Rough figures, taken from calculations and perturbed at random

compound & space group & system & theory & remark & result \\
\hline
HfSiO4 & - & Ge on interstitial sites in charge state +4, zircon-type & approximate r2SCAN & r2SCAN's barrier changed by +0.46 eV from the smaller supercell to the larger, so it may not be converged in the cell's size & migration enthalpy (along [0 0 1]) 1.13 eV \\
Si2N2O & - & P_i carrying total charge +1, orthorhombic & approximate r2SCAN & - & migration barrier (along [0 0 1]) 0.63 eV \\
YF3 & - & S on interstitial sites in the -2 charge state, orthorhombic & approximate r2SCAN & - & migration barrier (within the (1 0 0) plane) 1.44 eV \\
MoS2 & P63/mmc & migration of interstitial Ca, bulk 2H, charge +2 & approximate r2SCAN & r2SCAN's barrier changed by -0.28 eV from the smaller supercell to the larger, so it may not be converged in the cell's size & energy barrier for diffusion (excluding formation) (within the (0 0 1) plane) 1.49 eV \\
LiTaO3 & - & interstitial Zr in the +4 charge state, rhombohedral & approximate r2SCAN & The r2SCAN search in the smaller supercell gave a path whose top lies 0.2 eV above this path's highest saddle in that same cell; In r2SCAN the search met a form with two or more host atoms on other elements' sites, 1.7 eV under the path's top & migration barrier (in all three dimensions) 4.51 eV \\